Estimated by a model fitted to DFT

ferroelectric orthorhombic HfO2, 1NN complex of the Lu-on-Hf substitution with Zr substituting for Hf / estimated HSE06 / binding energy of the pair in charge state +1: 0.01 eV
GeO2 (space group P42/mnm), interstitially diffusing B carrying total charge +3, rutile / ML-r2SCAN / migration barrier: 0.97 eV
monoclinic ZrO2, S_O substitution beside a gallium atom occupying a zirconium site / ML-HSE06 / energy gain upon Ga_Zr(-1) + S_O(+4) → Ga_Zr–S_O(+3): 2.91 eV
4H-SiC, As_C-As_C pair / ML-estimated HSE06 / defect-pair binding energy for As_C(+1) + As_C(+1) → As_C–As_C(+2): -0.53 eV
α-Al2O3, C_Al-Fe_Al complex / surrogate HSE06 / binding energy (positive if they attract) (C_Al(+1) + Fe_Al(+1) → C_Al–Fe_Al(+2)): 0.58 eV
Si-I, first-neighbour pair formed by an interstitial F atom and Se at a site normally held by Si / estimated HSE06 / energy lowering upon pairing, Se_Si(0) + F_i(+1) → Se_Si–F_i(+1): 1.49 eV
bulk 2H-MoS2, O_int, q = -2 / ML-estimated HSE06 / migration barrier: 1.51 eV
β-Ga2O3, substitutional Nb on the Ga sublattice diffusing with a Ga vacancy [-2] / ML-estimated r2SCAN / hopping barrier for long-range diffusion: 2.46 eV
alpha-GaN, Mn on Ga's site next to Zn on Ga's site / ML-estimated HSE06 / binding energy (positive if they attract) (Mn_Ga(+2) + Zn_Ga(-1) → Mn_Ga–Zn_Ga(+1)): 1.09 eV
zinc-blende InP, nearest-neighbor pair of fluorine in place of one phosphorus atom and substitutional carbon on the phosphorus sublattice / ML-predicted HSE06 (remark: shallow levels aren't counted) / energy of the 0/-1 transition below the conduction band bottom: 0.13 eV
bixbyite In2O3, hafnium replacing an indium atom paired with tungsten substituting for indium / surrogate HSE06 / Fermi-level-dependent binding energy at the conduction band's bottom: -0.53 eV
B4 ZnO, single Zn vacancy directly beside P substituting for O / surrogate HSE06 (remark: shallow levels aren't counted) / transition level above valence band (-1/-2): 2.35 eV
rutile (TiO2), complex of a Ga_Ti substitution and S at an O site / estimated HSE06 / pair binding energy for a Fermi level at the host's own trapped hole's level: 0.74 eV
β-Si3N4, Mn on Si's site next to a vacancy of Si / ML-HSE06 / binding energy for Mn_Si(-1) + v_Si(-3) → Mn_Si–v_Si(-4): -0.06 eV
HfZrO4 (space group Pc), single Al atom replacing Zr with a single Sr atom replacing Hf as its nearest neighbour, an ordered alloy / estimated HSE06 / binding energy for Al_Zr(-1) + Sr_Hf(0) → Al_Zr–Sr_Hf(-1): 1.31 eV
MgO (space group Fm-3m), Li_Mg-N_O pair / ML-estimated HSE06 / binding energy of the complex formed via Li_Mg(-1) + N_O(+1) → Li_Mg–N_O(0): 0.87 eV